Values estimated by a neural network for materials that may not exist (not calculations)

[ML-r²SCAN+rVV10 with HSE06 band edges] Fm-3m KCl(100)/F-43m InP(110) stack: band offset VBM(KCl) − VBM(InP) = -2.92 eV
[ML-r²SCAN+rVV10 with HSE06 band edges] P-4m2 InGaP2(112) [zincblende (110)]/P42/mnm GeO2(100) stack: band offset VBM(InGaP2) − VBM(GeO2) = 3.05 eV
[ML-r²SCAN+rVV10 with HSE06 band edges] I-42m Cu2ZnGeS4(001)/I-42d MgGeP2(001) stack: band offset VBM(Cu2ZnGeS4) − VBM(MgGeP2) = -0.06 eV
[ML-r²SCAN+rVV10 with HSE06 band edges] F-43m ZnSe(100)/I4/mmm Ca2ZnN2(001) stack: band offset VBM(ZnSe) − VBM(Ca2ZnN2) = -0.78 eV
[ML-r²SCAN+rVV10 with HSE06 band edges] P21/c NdCuS2(110)/Pbca ZnAs(010) stack (remark: 4f levels left out): band offset VBM(NdCuS2) − VBM(ZnAs) = -0.72 eV
[ML-r²SCAN+rVV10 with HSE06 band edges] 4H SiC(11-20)/Pbam Pb3O4(100) stack: band offset VBM(SiC) − VBM(Pb3O4) = 0.19 eV
[ML-r²SCAN+rVV10 with HSE06 band edges] P-3m1 BaMg2Sb2(0001) on I4/mmm Th2N2Te(101): band offset VBM(BaMg2Sb2) − VBM(Th2N2Te) = 0.61 eV
[ML-r²SCAN+rVV10 with HSE06 band edges] P-3m1 HfS2(0001)/P63/mmc CuAlO2(10-10) stack: band offset VBM(HfS2) − VBM(CuAlO2) = -0.53 eV
[ML-r²SCAN+rVV10 with HSE06 band edges] C2/c BiO2(100)/R-3m RbTbS2(0001) stack (remark: 4f levels left out): band offset VBM(BiO2) − VBM(RbTbS2) = -1.20 eV
[ML-r²SCAN+rVV10 with HSE06 band edges] P-1 HfZrO4(001) [baddeleyite (001)] on R-3c Al2O3(11-23): band offset VBM(HfZrO4) − VBM(Al2O3) = 0.15 eV
[ML-r²SCAN+rVV10 with HSE06 band edges] Pnma Sb2Se3(100)/C2/m As2Te3(001) stack, fit 2: band offset VBM(Sb2Se3) − VBM(As2Te3) = -0.66 eV
[ML-r²SCAN+rVV10 with HSE06 band edges] Fd-3m ZnFe2O4(110)/F-43m GaAs(110) stack: band offset VBM(ZnFe2O4) − VBM(GaAs) = -1.84 eV
[ML-r²SCAN+rVV10 with HSE06 band edges] F-43m ZnTe(100)/Fm-3m RbH(100) stack: band offset VBM(ZnTe) − VBM(RbH) = 1.53 eV
[ML-r²SCAN+rVV10 with HSE06 band edges] Fm-3m LiBr(100)/P-3m1 HfS2(0001) stack: band offset VBM(LiBr) − VBM(HfS2) = -0.17 eV
[ML-r²SCAN+rVV10 with HSE06 band edges] Fd-3m Si(100)/I4/mmm Ba3In2O6(001) stack: band offset VBM(Si) − VBM(Ba3In2O6) = 1.79 eV
[ML-r²SCAN+rVV10 with HSE06 band edges] P3121 Te(10-10)/Pca21 ZrO2(110) stack: band offset VBM(Te) − VBM(ZrO2) = 2.67 eV
[ML-r²SCAN+rVV10 with HSE06 band edges] Fd-3m C(100) on Pm-3m SrZrO3(100): band offset VBM(C) − VBM(SrZrO3) = 1.81 eV
[ML-r²SCAN+rVV10 with HSE06 band edges] Fdd2 Sr3P4(010) on I4/mmm Ba3In2O6(001): band offset VBM(Sr3P4) − VBM(Ba3In2O6) = 1.79 eV
[ML-r²SCAN+rVV10 with HSE06 band edges] I-42d CdSnP2(100)/Ibam SiS2(110) stack: band offset VBM(CdSnP2) − VBM(SiS2) = 1.70 eV
[ML-r²SCAN+rVV10 with HSE06 band edges] P-31m SrSb2O6(10-11)/Cmcm Al2TiO5(010) stack: band offset VBM(SrSb2O6) − VBM(Al2TiO5) = -0.49 eV
[ML-r²SCAN+rVV10 with HSE06 band edges] C2/c LuNbO4(010)/F-43m GaAs(111)A stack, fit 4: band offset VBM(LuNbO4) − VBM(GaAs) = -4.38 eV
[ML-r²SCAN+rVV10 with HSE06 band edges] P-43m Cu3TaSe4(110) on Pnma YScO3(100), fit 2: band offset VBM(Cu3TaSe4) − VBM(YScO3) = 2.01 eV
[ML-r²SCAN+rVV10 with HSE06 band edges] Fm-3m BaS(100)/R3m BaTiO3(11-20) stack: band offset VBM(BaS) − VBM(BaTiO3) = 1.70 eV
[ML-r²SCAN+rVV10 with HSE06 band edges] Fd-3m ZnAl2S4(100) on F-43m GaSb(100): band offset VBM(ZnAl2S4) − VBM(GaSb) = -2.35 eV
[ML-r²SCAN+rVV10 with HSE06 band edges] Ima2 Ba2In2O5(100)/R3m GeTe(11-20) stack: band offset VBM(Ba2In2O5) − VBM(GeTe) = -1.40 eV
[ML-r²SCAN+rVV10 with HSE06 band edges] Fd-3m ZnGa2O4(110) on P21/c SrBiO3(010): band offset VBM(ZnGa2O4) − VBM(SrBiO3) = -1.72 eV
[ML-r²SCAN+rVV10 with HSE06 band edges] Fm-3m SrO(100)/Pnma BeAl2O4(101) stack: band offset VBM(SrO) − VBM(BeAl2O4) = 1.29 eV
[ML-r²SCAN+rVV10 with HSE06 band edges] R-3m KDyS2(10-11)/Pmn21 Ag3VS4(110) stack (remark: 4f levels left out): band offset VBM(KDyS2) − VBM(Ag3VS4) = -0.45 eV
[ML-r²SCAN+rVV10 with HSE06 band edges] P21/c XeF4(100)/Fd-3m Si(110) stack: band offset VBM(XeF4) − VBM(Si) = -2.05 eV
[ML-r²SCAN+rVV10 with HSE06 band edges] I-42d CuBS2(110) on P-4m2 AlInP2(001) [zincblende (100)]: band offset VBM(CuBS2) − VBM(AlInP2) = -0.82 eV
[ML-r²SCAN+rVV10 with HSE06 band edges] Cmcm YBO3(100)/P-3m1 BaMg2Bi2(0001) stack: band offset VBM(YBO3) − VBM(BaMg2Bi2) = -4.65 eV
[ML-r²SCAN+rVV10 with HSE06 band edges] F-43m ScNiBi(110)/I-42d CuGaSe2(101) stack: band offset VBM(ScNiBi) − VBM(CuGaSe2) = 0.96 eV